Compound & Space group & Functional & CBM effective mass [mₑ] \\
\hline
CsSi & P-43n & ML-r2SCAN & 1.2 \\
NpKH$_2$F$_8$ & No. 2 & ML-r²SCAN+rVV10 & 29 \\
K2NiP2S6 & P21/c & ML-r²SCAN+rVV10 & 17 \\
ThLi$_2$Na$_3$CsF$_{10}$ & No. 1 & ML-r2SCAN & 0.7 \\
Sm5Ge3N9 & Cmce & ML-r2SCAN & 0.9 \\
Cs$_4$Ge & No. 198 & ML-r2SCAN & 0.4 \\
TiCsP$_2$O$_7$ & No. 1 & ML-r²SCAN+U & 16 \\
antimony trifluoride (SbF$_3$) & No. 204 & ML-r2SCAN & 1.2 \\
Mn$_3$MgCl$_8$ & No. 166 & ML-r²SCAN+U+rVV10 & 2.7 \\
In$_3$ScSe$_6$ & No. 12 & ML-r²SCAN+rVV10 & 0.4 \\
Ga$_2$TeS & No. 186 & ML-r²SCAN+rVV10 & 0.3 \\
AlSi3N5 & Pna21 & ML-r2SCAN & 0.6 \\